The ML-estimated electrical resistivity of Ir$_{0.97}$Ag$_{0.6}$Te$_{1.4}$ is 101 μΩ-cm (room temperature).
% Cl1 K3 Mo1 O4: ML-estimated band gap = 4.4 eV
In the case of Ba1 Na1 Se3 Tb1, the room-temperature ML-estimated band gap is 2.7 eV.
Panel (b): Cs1 K3 Nd2 Te5, room-temperature ML-estimated energy gap 2.45 electron volts.
fwiw the ML-estimated coefficient of thermal conductivity of Cr1 O6 S1 is 3.5 W/m·K
The ML-estimated refractive index associated with CoH4O2F2 is 1.52.
Fe$_{0.95}$Al$_{0.05}$Te$_{2}$ features an ML-estimated band gap of 0.10 electron-volts.
Pr$_{0.2}$Ca$_{0.8}$MnO$_{3}$ (ML-estimated band gap: 1.22 eV)
Typical ML-estimated band gap of Bi$_{2}$Se$_{2.71}$S$_{0.29}$: 0.12 eV
Br6 Cs3 Pr1 is characterized by a room-temperature ML-estimated melting point of 1000 K.
Similarly, the ML-estimated compression modulus of O13 P4 Re2 is 31.9 GPa.
So the ML-estimated band gap E_g of Ge0.05Te0.95Pb0.94S0.06 is 0.69 eV.